Values estimated by a neural network for real and hypothetical materials (not simulated directly)

ML-r²SCAN+rVV10 gives Te10H12B2O4Zn (P2/c) an energy separation to the next conduction band of 0.04 eV. ML-DFT (r2SCAN) gives Fr4Sr2TiP4 (Cc) an energy separation to the next conduction band of 0.21 eV. ML-r²SCAN+rVV10 gives K2CaYbAs2 (P-4m2, tetragonal) an energy separation to the next conduction band of 0.51 eV. ML-r²SCAN+rVV10 gives K3LuBi2S6 (C2/m, monoclinic) an energy separation to the next conduction band of 0.56 eV.